Estimated by a model fitted to DFT

[ML-DFT-HSE06] diamond cubic elemental silicon (#227), pair made of substitutional Y and the vanadium interstitial: binding energy of the complex for neutral defects (positive means attraction) = 1.55 eV
[ML-estimated HSE06] anatase TiO2, Cr_i-Ni_i pair: binding energy with the Fermi level at mid-gap = -0.5 eV
[ML-estimated HSE06] alpha-GaN, 1NN complex of substitutional S on the N site with the Be interstitial: stabilization energy of the pair in S_N(+1) + Be_i(+2) + 2 e⁻ → S_N–Be_i(+1) = -0.38 eV
[surrogate HSE06] bixbyite In2O3 (Ia-3), Se on O's site next to W on In's site: binding energy (positive if they attract) (between neutral defects) = 0.16 eV